Estimated by a model fitted to DFT

## TiN(100) (Fm-3m)/Er(0001) (P63/mmc) interface
ML-predicted r2SCAN+rVV10 results
work of separation: 2.54 J m-2

## Ni2Si(100) (Pnma)/TaSb2(001) (C2/m) interface
ML-predicted r2SCAN+rVV10 results
work of separation: 3.59 J m-2

## FeSi(100) (P213)/CdZnTe2(100) (P-4m2) [zincblende (110)] interface
ML-predicted r2SCAN+rVV10 results
work of separation: 1.23 J m-2

## Nb3B4(001) (Immm)/PrH2(111) (Fm-3m) interface
ML-predicted r2SCAN+rVV10 results
work of separation: 2.55 J m-2

## P6/mmm NbAu2(11-20) on Fm-3m K2SiF6(110)
ML-predicted r2SCAN+rVV10 results
remark: this method failed a lab check: work of separation
work of separation: 0.87 J m-2

## SrRuO3(100) (Pnma)/Co2AlSi2(11-20) (P-3m1) interface
ML-predicted r2SCAN+rVV10 results
work of separation: 2.17 J m-2

## P6/mmm YB2(10-10) on I4/mcm Fe2B(101)
ML-predicted r2SCAN+rVV10 results
work of separation: 5.6 J m-2

## Nb(110) (Im-3m)/NbIr3(110) (Pm-3m) interface
ML-predicted r2SCAN+rVV10 results
work of separation: 5.71 J m-2

## PmPo(100) (Fm-3m)/Y2C(0001) (R-3m) interface
ML-predicted r2SCAN+rVV10 results
work of separation: 1.65 J m-2

## TaSi2(10-10) (P6422)/CaZrO3(001) (Pnma) interface
ML-predicted r2SCAN+rVV10 results
remark: this method failed a lab check: work of separation
work of separation: 1.99 J m-2

## Al2O3(0001) (R-3c)/AlPO4(0001) (P3121) interface
ML-predicted r2SCAN+rVV10 results
work of separation: 2.92 J m-2

## Fm-3m TiN(100) on Fd-3m MgRh2O4(100)
ML-predicted r2SCAN+rVV10 results
remark: this method failed a lab check: work of separation
work of separation: 3.33 J m-2

## NbAs(001) (I41md)/Al2O3(0001) (R-3c) interface
ML-predicted r2SCAN+rVV10 results
remark: this method failed a lab check: work of separation
work of separation: 1.99 J m-2

## ZnIn2Se4(100) (I-4)/BeTe(110) (F-43m) interface
ML-predicted r2SCAN+rVV10 results
work of separation: 0.43 J m-2

## Rh2P(110) (Fm-3m)/Nb5Se4(100) (I4/m) interface
ML-predicted r2SCAN+rVV10 results
work of separation: 1.2 J m-2

## I4/mcm Pt3Ge(112) on P21/c Ca3WO6(10-1)
ML-predicted r2SCAN+rVV10 results
remark: this method failed a lab check: work of separation
work of separation: 1.45 J m-2